Machine-learning estimates, not calculations

beta-Si3N4 (space group P63/m), Ta on Si's site next to interstitial H by ML-estimated HSE06 => binding energy (positive if they attract) (Ta_Si(0) + H_i(-1) → Ta_Si–H_i(-1)) 1.16 eV
bixbyite In2O3 (space group Ia-3), Mg on In's site next to Se on O's site by ML-estimated HSE06 (remark: shallow levels aren't counted) => transition level above valence band (+5/+3) 1.09 eV
hafnium zirconate (HfZrO4) (space group Pc, monoclinic), Al dopant on a Zr site next to a Be dopant on a Zr site (Al_Zr–Be_Zr), modeled as an ordered alloy by ML-HSE06 (remark: shallow levels aren't counted) => transition level above valence band (-1/-3) 1.81 eV
monoclinic zirconium(IV) oxide, Mo dopant on a Zr site next to an Y dopant on a Zr site (Mo_Zr–Y_Zr) by ML-HSE06 (remark: shallow levels aren't counted) => transition level above valence band (-1/-2) 4.71 eV
carbon (C) (space group Fd-3m, cubic), substitutional B next to substitutional Zn (B_C–Zn_C) by surrogate HSE06 => binding energy (positive if they attract) (Fermi level at the conduction band's bottom) -3.69 eV
rutile germanium(IV) oxide (space group P4_2/mnm, tetragonal), K dopant on a Ge site next to a N dopant on an O site (K_Ge–N_O) by surrogate HSE06 => binding energy (positive if they attract) (K_Ge(-3) + N_O(0) → K_Ge–N_O(-3)) -0.01 eV
zinc blende SiGe (space group F-43m, cubic), Bi dopant on a Si site next to a Ga dopant on a Ge site (Bi_Si–Ga_Ge), modeled as an ordered alloy by ML-predicted HSE06 => binding energy (positive if they attract) (Bi_Si(+1) + Ga_Ge(-1) → Bi_Si–Ga_Ge(0)) 0.59 eV
baddeleyite-type hafnium(IV) oxide, Al dopant on a Hf site next to N in an interstitial position (Al_Hf–N_i) by ML-HSE06 => binding energy (positive if they attract) (Al_Hf(-1) + N_i(-1) → Al_Hf–N_i(-2)) 0.33 eV
A-lanthanum sesquioxide, Li dopant on a La site next to N in an interstitial position (Li_La–N_i) by ML-predicted HSE06 => binding energy (positive if they attract) (Li_La(-2) + N_i(+2) → Li_La–N_i(0)) 1.65 eV
2H-WSe2 (space group P63/mmc), B on W's site next to Br on Se's site by estimated HSE06 => binding energy (positive if they attract) (B_W(-3) + Br_Se(+1) → B_W–Br_Se(-2)) 1.51 eV
aluminium nitride (AlN), O dopant on a N site next to an Y dopant on an Al site (O_N–Y_Al) by ML-predicted HSE06 (remark: shallow levels aren't counted) => transition level above valence band (+1/0) 4.93 eV
gallium monophosphide (GaP), migration of the Sb interstitial, +1 charge state by ML-HSE06 => migration barrier 0.91 eV